Estimates for ideal, clean interfaces

Q: What does estimated r2SCAN+rVV10 give for ferroelectric orthorhombic HfO₂(110) grown on rosiaite-type PbSb₂O₆(101̄1)?
A: The work of separation is 1.77 J/m².

Task: estimate the estimated r2SCAN+rVV10 result for tetragonal Sr₄As₂O(001) grown on γ-AgI(110).
Answer: work of separation 0.86 J/m²

Task: estimate the estimated r2SCAN+rVV10 result for bcc Cr(110) grown on tetragonal HgCdTe₂(100) [zincblende (110)] (remark: this method failed a lab check: work of separation).
Answer: work of separation 1.95 J/m²

Task: estimate the estimated r2SCAN+rVV10 result for Fm-3m TaN(100) on Pm-3m TiIr3(110).
Answer: work of separation 4.2 J/m²

Task: estimate the estimated r2SCAN+rVV10 result for I4/mcm Nb5Si3(100) on I4/mcm CoSn2(101).
Answer: work of separation 2.82 J/m²

Q: What does estimated r2SCAN+rVV10 give for trigonal ZrTe₂(0001) grown on tetragonal Ti₅Se₄(110)?
A: The work of separation is 0.55 J/m².

Task: estimate the estimated r2SCAN+rVV10 result for pyrochlore Bi₂Ir₂O₇(110) grown on cubic FeCo(110).
Answer: work of separation 3.01 J/m²

Q: What does estimated r2SCAN+rVV10 give for chalcopyrite AgGaTe₂(110) grown on trigonal Ge₂Sb₂Te₅(0001)?
A: The work of separation is 0.2 J/m².

Q: What does estimated r2SCAN+rVV10 give for hexagonal WN(101̄0) grown on cubic SrMg(110)?
A: The work of separation is 2.09 J/m².

Q: What does estimated r2SCAN+rVV10 give for cubic TbHg(111) grown on hexagonal TiSe(101̄0)?
A: The work of separation is 1.75 J/m².

Task: estimate the estimated r2SCAN+rVV10 result for hexagonal WSe₂(0001) grown on hexagonal GaN(0001)B.
Answer: work of separation 0.51 J/m²

Task: estimate the estimated r2SCAN+rVV10 result for tetragonal CuAl₂(101) grown on cubic Ca₃BiN(100) (remark: this method failed a lab check: work of separation).
Answer: work of separation 1.7 J/m²